Predictions of a model fitted to DFT for possibly hypothetical materials (not first-principles results).

ML-r²SCAN predicts that Fe$_{0.7}$Y$_{0.17}$B$_{0.13}$ glass (remark: a learned potential made the glass; the modulus is about 15% above a fully relaxed glass's) has a Young's modulus of 101 GPa.

ML-r²SCAN predicts that Co$_{0.46}$Fe$_{0.39}$Sr$_{0.08}$Zr$_{0.07}$ glass (remark: a learned potential made the glass; the modulus is about 15% above a fully relaxed glass's) has a Young's modulus of 101 GPa.

ML-r²SCAN gives Al$_{0.76}$Co$_{0.17}$B$_{0.07}$ glass (remark: a learned potential made the glass; the modulus is about 15% above a fully relaxed glass's) a Young's modulus of 123 GPa.

ML-r²SCAN+rVV10 gives amorphous In52Al29Sn19 oxide (remark: a learned potential made the glass) a Young's modulus of 121 GPa.

ML-r²SCAN+rVV10 gives amorphous Sb24Te74Se2 (remark: a learned potential made the glass) a Young's modulus of 20.7 GPa.

ML-r²SCAN+rVV10 predicts that ZrHfAlBaO$_x$N$_y$ glass (Zr:Hf:Al:Ba = 51:28:13:8, O:N = 66:34) (remark: a learned potential made the glass) has a Young's modulus of 133 GPa.

ML-r²SCAN+rVV10 gives Sn$_{0.41}$In$_{0.32}$Zn$_{0.14}$Hf$_{0.13}$O$_{1.7}$ glass (remark: a learned potential made the glass) a Young's modulus of 120 GPa.

ML-r²SCAN+rVV10 gives amorphous Lu90Si10 oxynitride with 34% N (remark: a learned potential made the glass) a Young's modulus of 122 GPa.

ML-r²SCAN+rVV10 gives C-H-Si glass (34 at.% H and 7 at.% Si, balance C, 1.698 g/cc) (remark: a learned potential made the glass) a Young's modulus of 81 GPa.

ML-r²SCAN+rVV10 gives SiBO$_x$N$_y$ glass (Si:B = 53:47, O:N = 50:50) (remark: a learned potential made the glass) a Young's modulus of 111 GPa.

ML-r²SCAN+rVV10 gives amorphous Al61Sr34Si5 oxide (remark: a learned potential made the glass) a Young's modulus of 85 GPa.

ML-r²SCAN+rVV10 predicts that Hf$_{0.18}$Te$_{0.42}$S$_{0.4}$ glass (remark: a learned potential made the glass) has a Young's modulus of 27.0 GPa.

ML-r²SCAN gives amorphous Mo73B15Ti6Zn6 (remark: a learned potential made the glass; the modulus is about 15% above a fully relaxed glass's) a Young's modulus of 183 GPa.

ML-r²SCAN+rVV10 predicts that Al$_{0.43}$Hf$_{0.33}$Ti$_{0.24}$O$_{1.785}$ glass (remark: a learned potential made the glass) has a Young's modulus of 147 GPa.

ML-r²SCAN+rVV10 predicts that Ta$_{0.64}$Ti$_{0.29}$Si$_{0.07}$O$_{2.32}$ glass (remark: a learned potential made the glass) has a Young's modulus of 94 GPa.

ML-r²SCAN+rVV10 gives Ga$_{0.9}$Mg$_{0.1}$O$_{1.45}$ glass (remark: a learned potential made the glass) a Young's modulus of 116 GPa.

ML-r²SCAN+rVV10 predicts that SiZrO$_x$N$_y$ glass (Si:Zr = 66:34, O:N = 57:43) (remark: a learned potential made the glass) has a Young's modulus of 135 GPa.

ML-r²SCAN+rVV10 predicts that Ta$_{0.66}$Si$_{0.34}$O$_{2.33}$ glass (remark: a learned potential made the glass) has a Young's modulus of 79 GPa.

ML-r²SCAN+rVV10 gives AlSiO$_x$N$_y$ glass (Al:Si = 85:15, O:N = 90:10) (remark: a learned potential made the glass) a Young's modulus of 157 GPa.

ML-r²SCAN+rVV10 predicts that K$_{0.27}$Te$_{0.63}$Se$_{0.1}$ glass (remark: a learned potential made the glass) has a Young's modulus of 19.0 GPa.

ML-r²SCAN+rVV10 predicts that Hf$_{0.84}$La$_{0.07}$Nb$_{0.05}$Al$_{0.04}$O$_{1.97}$ glass (remark: a learned potential made the glass) has a Young's modulus of 140 GPa.

ML-r²SCAN+rVV10 gives Ge$_{0.61}$Al$_{0.19}$Ti$_{0.12}$La$_{0.08}$O$_{1.865}$ glass (remark: a learned potential made the glass) a Young's modulus of 72 GPa.

ML-r²SCAN+rVV10 predicts that Ti$_{0.88}$Sc$_{0.09}$Zr$_{0.03}$O$_{1.955}$ glass (remark: a learned potential made the glass) has a Young's modulus of 126 GPa.

ML-r²SCAN+rVV10 gives As$_{0.17}$C$_{0.5}$N$_{0.33}$ glass (2.755 g/cc) (remark: a learned potential made the glass) a Young's modulus of 263 GPa.